Ru<sub>3</sub>Si<sub>4</sub>W<sub>3</sub> (I4, no. 79); ML-DFT (r2SCAN); estimated energy gap 0.00 eV
Cu2WS4 (I-42m), neutral S vacancy, S-rich; ML-r²SCAN+rVV10; defect formation energy 3.33 eV
La<sub>2</sub>O<sub>4</sub>Zn (Pm, no. 6); ML-hybrid DFT (HSE06); high-frequency dielectric constant 3.89
Co<sub>2</sub>Nb<sub>4</sub>O<sub>13</sub> (C2/m, no. 12); ML-hybrid DFT (HSE06); estimated energy gap 2.84 eV
amorphous Hf68Co23Li9 oxide; ML-DFT (r2SCAN) (remark: a learned potential made the glass); static relative permittivity 18.1
amorphous Ta<sub>0.7</sub>La<sub>0.3</sub>O<sub>2.2</sub> on top of GaN; ML-r²SCAN with hybrid band edges (remark: a learned potential made the glass; this method failed a lab check); electron barrier from GaN into Ta<sub>0.7</sub>La<sub>0.3</sub>O<sub>2.2</sub> 1.59 eV
Al<sub>4</sub>Ba<sub>2</sub>CuGe<sub>3</sub> (P-4m2, no. 115), (Cu_Ge + Ge_Cu) defect complex, charge: 0; ML-DFT (r2SCAN); E<sub>f</sub> (close antisite pair) 0.03 eV
AuMgO<sub>8</sub>Sc<sub>3</sub>Zn<sub>2</sub> (C2/c, no. 15); ML-DFT (r2SCAN) (remark: without LO-TO splitting); maximum zone-center phonon frequency (no LO-TO splitting) 666 1/cm
solid solution of lanthanum in iridium at a temperature of 400 K; ML-DFT (r2SCAN); segregation free energy at grain boundaries (ΔF<sub>seg</sub>) -2.16 eV
Ag<sub>3</sub>Er<sub>2</sub>Te<sub>5</sub>Tl (Cmcm, no. 63); ML-r²SCAN+rVV10; shear modulus 20.0 GPa
Ni<sub>2</sub>V (Fd-3m, no. 227), (100) surface; ML-RPBE; H adsorption energy (RPBE) -0.61 eV
Pb(001) on LaInO3(100) (orthorhombic perovskite structure); ML-r²SCAN+rVV10 (remark: this method failed a lab check); W<sub>sep</sub> 0.65 J m-2
Ti<sub>3</sub>Ga/Si(111) Schottky junction; ML-DFT (r2SCAN); areal energy density of the interface -0.03 J m-2
RhTe<sub>2</sub>/diamond(111) Schottky junction; ML-r²SCAN with HSE06 band edges (remark: this method failed a lab check); n-SBH 4.02 eV
CaGaMgSe<sub>5</sub>Zn<sub>2</sub> (R3, no. 146); ML-GW (G₀W₀@HSE06); estimated energy gap 2.21 eV
O<sub>6</sub>Ru<sub>2</sub>Zn (P4<sub>2</sub>/mnm, no. 136), neutral oxygen vacancy, oxygen-rich environment; ML-DFT (r2SCAN); defect formation energy 2.44 eV
As<sub>3</sub>Ba<sub>5</sub>O (I4/mcm, no. 140); ML-DD-r²SCANH with spin-orbit coupling; estimated energy gap 1.18 eV
amorphous As19Se29Te52; ML-r²SCAN with HSE06's shift (remark: a learned potential made the glass; this method failed a lab check); estimated E<sub>g</sub> (Tauc) 0.77 eV
amorphous HfO<sub>2</sub> with a HfSi metal gate, with 7 O/nm² at the interface; ML-DFT (r2SCAN) (remark: a learned potential made the glass; this method failed a lab check); metal gate effective work function 3.78 eV
Ge3Cu (P-31c), (11-22) surface; ML-r²SCAN+rVV10; electron work function 4.69 eV
BiRh<sub>5</sub>Sn<sub>2</sub>W<sub>3</sub> (Imm2, no. 44); ML-DFT (r2SCAN); formation energy per atom -0.15 eV per atom
monolayer antimonene on Pt(110); ML-r²SCAN+rVV10; work of separation without relaxation 3.27 J m-2
O<sub>21</sub>S<sub>6</sub>Sb<sub>2</sub> (P-1, no. 2), tin interstitial, optimal growth conditions for forming the defect; ML-r²SCAN+rVV10 with HSE06 band edges (remark: further charges may be stable); formation energy with the Fermi level at midgap 2.32 eV
amorphous SiO2/HfO2 with an oxide layer of Sc; ML-DFT (r2SCAN) (remark: a learned potential made the glass; this method failed a lab check; the HfO2 is largely crystalline); ΔVt -0.118 V